ML estimates for known or invented materials (not first-principles results)

- Ni4MnO6 (R-3c), (10-14) surface, from the bulk band edges: ML-HSE06 valence band maximum below the vacuum level 6.49 eV
- hexagonal Mo3PbLi2O8(10-10) surface (No. 186), from the bulk band edges: ML-HSE06 valence band maximum below the vacuum level 5.03 eV